BaCu<sub>3</sub>Sn<sub>3</sub> (space group Pm-3n, cubic) by ML-r2SCAN → energy of cohesion 3.53 eV/atom
Ag3SbO3 (space group P-62m) by ML-r2SCAN+rVV10 → energy of cohesion 3.59 eV/atom
Cu14Sn4HgTe16 (space group I-4) by ML-r2SCAN+rVV10 → energy of cohesion 3.32 eV/atom
IrZn<sub>8</sub> (space group I4/mmm, tetragonal) by ML-r2SCAN → energy of cohesion 2.17 eV/atom
Ba<sub>11</sub>Y<sub>6</sub>Zn<sub>3</sub>Si<sub>13</sub> (space group Cmce, orthorhombic) by ML-r2SCAN → energy of cohesion 3.98 eV/atom
AgBeInSiSb2S2 (space group P-421m) by ML-r2SCAN → energy of cohesion 3.43 eV/atom
Y<sub>8</sub>PtTe<sub>4</sub>Se<sub>3</sub> (space group R-3m, rhombohedral) by ML-r2SCAN+rVV10 → energy of cohesion 5.44 eV/atom
ordered Hf<sub>0.5</sub>Zr<sub>0.5</sub>P (space group P6<sub>3</sub>mc, hexagonal) by ML-r2SCAN+rVV10 → energy of cohesion 6.40 eV/atom